All results below come from a machine-learned surrogate that estimates what the named method would give; none is a calculation or measurement. Some random noise has been added.

Within the surrogate r2SCAN+rVV10 approximation, the work of adhesion (energy per area to part the interface into relaxed surfaces, leaving the impurity where the energy is lower) for a film of Ag(111) on Ca-ended CaSnO3(010) (orthorhombic perovskite structure) with 9.6e14 Zr atoms per square centimetre at the interface (remark: this method failed a lab check: a work of adhesion's change between two substrates) takes the value 2.5 J m-2.
For the film-substrate work of separation (including relaxation, with the impurity remaining on the surface where it is more stable) of Ru(0001) on RuO2(110) (rutile structure) with N at a dose of 3.4e14 cm^-2 trapped beneath the film (remark: not checked against measurements), surrogate r2SCAN yields about 1.1 J m-2.
The value we adopt for the surrogate r2SCAN impurity-modified work of separation of a layer of TiN(001) on a substrate of LaAlO3(11-20) (rhombohedral perovskite structure) with 4.9 F atoms per square nanometre sandwiched between them (remark: not checked against measurements) is 1.7 J m-2.
The work of separation after relaxation that surrogate r2SCAN+rVV10 assigns to La2O3(0001) (A-type sesquioxide structure) covered first with a sheet density of 1.4e15 S atoms per cm² and then with Cr(110) (remark: this method failed a lab check: a work of adhesion's change between two substrates) is 0.52 J m-2.
Density functional theory with surrogate r2SCAN+rVV10 puts the relaxed work of separation (cost per unit area of detaching the film, with the impurity on the more favourable face) for B-ended MgB2(0001) (aluminium diboride structure) coated with TiN(001), with S at an areal density of 10.2 nm^-2 at the boundary (remark: this method has passed no lab check, and failed one on pairs that react) at about 1.1 J m-2.
The film-substrate work of separation (including relaxation, with the impurity remaining on the surface where it is more stable) for an overlayer of Au(111) on ReO3(110) (rhenium trioxide structure) with 0.91 ML of H at the buried interface (remark: this method has passed no lab check, and failed one on pairs that react), according to surrogate r2SCAN+rVV10, is 0.37 J m-2.
Going by surrogate r2SCAN+rVV10, the relaxed separation work for the W(110)/C-ended W2C(110) (ζ-Fe2N structure) stack with S at a coverage of 0.55 ML between the layers (remark: this method has passed no lab check, and failed one on pairs that react) should be 1.25 J m-2.
For the relaxed separation work (lower of the values for leaving the impurity on the film or on the substrate) for the Al3Sc(111)/Ti-ended TiB2(0001) (aluminium diboride structure) stack with N at a dose of 1.9e14 cm^-2 between the layers (remark: not checked against measurements), the surrogate r2SCAN value is about 3.2 J m-2.
Going by surrogate r2SCAN+rVV10, the work of adhesion (energy per area to part the interface into relaxed surfaces, leaving the impurity where the energy is lower) for the Bi(0001)/MgB-ended MgB2(10-14) (aluminium diboride structure) junction incorporating B at a dose of 2.9e14 cm^-2 (remark: this method has passed no lab check, and failed one on pairs that react) should be 1.3 J m-2.
The surrogate r2SCAN+rVV10 data give the relaxed film-substrate work of separation for the Cu(001)/Ta-ended TaB2(0001) (aluminium diboride structure) stack with B at an areal density of 11.4 nm^-2 between the layers (remark: this method has passed no lab check, and failed one on pairs that react) as 4.7 J m-2.
We report the surrogate r2SCAN+rVV10 relaxed work of separation (cost per unit area of detaching the film, with the impurity on the more favourable face) for Ru(0001) deposited over Cl impurities at 7.4e14 cm⁻² on Al2SiO5(001) (andalusite structure) (remark: this method failed a lab check: a work of adhesion's change between two substrates) as about 0.66 J m-2.
If you need the relaxed interfacial work of separation for Ti(0001) deposited over O impurities at 1.1e15 cm⁻² on BaO-ended BaZrO3(001) (cubic perovskite structure) (remark: not checked against measurements), surrogate r2SCAN gives about 1.4 J m-2.
The predicted work of separation after relaxation for MoB2(10-14) (rhombohedral MoB2 structure) coated with Pd(111), with a sheet density of 1.0e15 F atoms per cm² at the boundary (remark: not checked against measurements), using surrogate r2SCAN, is 0.6 J m-2.
The entry for Tl(0001) on PtSi(011) (MnP structure) with 10.3 atoms of H per square nanometre where the two meet (remark: not checked against measurements) records the surrogate r2SCAN work of separation after relaxation as 0.4 J m-2.
Note that the surrogate r2SCAN work of adhesion (energy per area to part the interface into relaxed surfaces, leaving the impurity where the energy is lower) for Ti2N(110) (anti-rutile structure) coated with NiAl(110), with 1.6e14 atoms/cm² of Cl at the boundary (remark: not checked against measurements) is 1.4 J m-2.
